{"compound": "non-crystalline (TeO2)0.684(Y2O3)0.316", "method": "ML-r2SCAN+rVV10", "remark": "a learned potential made the glass", "density [g/cm^3]": 5.4}
{"compound": "monoclinic RbSrY(BO3)2", "space_group": "P21/m, no. 11", "method": "ML-DFT (r2SCAN)", "valence-band hole effective mass [m_0]": 2.5}
{"compound": "tetragonal Tl", "space_group": "I4/mmm, no. 139", "system": "dilute S solute", "method": "ML-DFT (r2SCAN)", "heat of solution with respect to the pure elemental solute [eV]": 0.0}
{"compound": "tetragonal TiAl2Sn (111)", "space_group": "P42/mmc, no. 131", "method": "ML-DFT (r2SCAN)", "workfunction [eV]": 4.1}
{"compound": "cubic BN", "space_group": "F-43m, no. 216", "system": "O dopant on a N site", "method": "ML-hybrid DFT (HSE06)", "remark": "further charges may be stable", "(+1/0) thermodynamic transition level above the valence band edge [eV]": 5.5}
{"compound": "monoclinic NaTaOCl4", "space_group": "C2, no. 5", "method": "ML-hybrid DFT (HSE06)", "high-frequency dielectric constant ε∞": 3.2}
{"compound": "orthorhombic Li2In4AlAs3Se4", "space_group": "Cmc21, no. 36", "method": "ML-r2SCAN+rVV10", "bulk modulus K [GPa]": 44}
{"compound": "tetragonal Ti2NbAlC", "space_group": "P4/mmm, no. 123", "method": "ML-DFT (r2SCAN)", "shear modulus G [GPa]": 99}
{"compound": "orthorhombic KBaPO4 (011)", "space_group": "Pnma, no. 62", "method": "an ML model of the study of adsorption in HSE06 (starting from r2SCAN+rVV10's structures)", "energy of adsorption of CO from the Heyd–Scuseria–Ernzerhof (HSE06) functional [eV]": -0.3}
{"compound": "interface between Pb (111) and CeO2 (110) (fluorite type)", "method": "ML-r2SCAN+rVV10 with HSE06 band edges", "n-type Schottky barrier height [eV]": 0.9}
{"compound": "As dissolved in Cu at 900 K", "method": "ML-DFT (r2SCAN)", "free energy of grain boundary segregation [eV]": -0.6}
{"compound": "monoclinic C7H12AlBI6N2", "space_group": "P21, no. 4", "method": "ML-r2SCAN+rVV10", "valence-band hole effective mass [m_0]": 4}
{"compound": "non-crystalline Si16Te62S22", "method": "an ML model of a learned potential", "density [g/cm^3]": 4.4}
{"compound": "triclinic Ac2ONBr", "space_group": "P1, no. 1", "method": "ML-r2SCAN+rVV10", "remark": "without LO-TO splitting", "highest Γ-point phonon frequency [cm^-1]": 531}
{"compound": "orthorhombic Na2PtSe2", "space_group": "Cmc21, no. 36", "system": "Dy dopant on a Na site", "method": "ML-r2SCAN with HSE06 band edges", "remark": "further charges may be stable; 4f levels left out", "(+1/0) thermodynamic transition level above the valence band edge [eV]": 1.5}
{"compound": "tetragonal Ca2Al21H7Ru2O42", "space_group": "I-4m2, no. 119", "method": "ML-DFT (r2SCAN)", "valence-band hole effective mass [m_0]": 11}
{"compound": "triclinic Ta2Ti2Mn4Se11 (01-1)", "space_group": "P-1, no. 2", "method": "ML-DFT (PBEsol)", "workfunction [eV]": 4.8}
{"compound": "1T-TaSe2/monolayer PbI2", "method": "ML-r2SCAN+rVV10 with HSE06 band edges", "remark": "this method failed a lab check", "n-type Schottky barrier height [eV]": 0.7}
{"compound": "Mo dissolved in Al at 400 K", "method": "ML-DFT (r2SCAN)", "free energy of grain boundary segregation [eV]": -0.4}
{"compound": "non-crystalline (Ga2O3)0.366(MgO)0.507(Ta2O5)0.127", "method": "ML-r2SCAN+rVV10", "remark": "a learned potential made the glass", "density [g/cm^3]": 5.4}
{"compound": "Ag2PTe3", "space_group": "P212121", "method": "ML-hybrid DFT (HSE06)", "E_form [eV per atom]": 0.0}
{"compound": "orthorhombic Ba3TiAs4", "space_group": "Pnma, no. 62", "method": "ML-r2SCAN+rVV10", "bulk modulus K [GPa]": 42}
{"compound": "trigonal CsV(SO4)2", "space_group": "P-3, no. 147", "method": "ML-hybrid DFT (HSE06)", "estimated VBM–CBM gap [eV]": 3.2}
{"compound": "monoclinic Rb6HBr3I2", "space_group": "C2/m, no. 12", "method": "ML-r2SCAN+rVV10", "me* [m_0]": 0.6}
{"compound": "Bi2MoO6 (110) on a La3TaO7 (001) substrate", "method": "ML-r2SCAN+rVV10 with HSE06 band edges", "VBO (Bi2MoO6 − La3TaO7) [eV]": -0.3}
{"compound": "tetragonal Zr4Zn5", "space_group": "I4/mmm, no. 139", "method": "ML-DFT (r2SCAN)", "estimated VBM–CBM gap [eV]": 0.0}
{"compound": "rhombohedral Cd4BeSe5 (01-12)", "space_group": "R3m, no. 160", "method": "ML-DFT (r2SCAN)", "IP [eV]": 6.0}
{"compound": "monoclinic Cd2MnS3", "space_group": "Cm, no. 8", "method": "ML-DFT (r2SCAN)", "E_form [eV per atom]": -0.9}
{"compound": "monoclinic Hf3Pt7 (510)", "space_group": "C2/m, no. 12", "method": "ML-DFT (r2SCAN)", "surface energy [J m⁻²]": 1.9}
{"compound": "InGaP2 (110) contacted by MoB", "method": "ML-r2SCAN with HSE06 band edges", "remark": "this method failed a lab check", "n-type Schottky barrier height [eV]": 0.7}
{"compound": "tetragonal Ag2GaGeS4", "space_group": "I-4, no. 82", "method": "ML-DFT (r2SCAN)", "plasma frequency [eV]": 1.6}
{"compound": "I4/mcm W5Si3(110) on Imma NiFe2O4(100) [spinel (110)]", "method": "ML-r2SCAN+rVV10 with HSE06 band edges", "remark": "this method failed a lab check", "n-type Schottky barrier height [eV]": 1.0}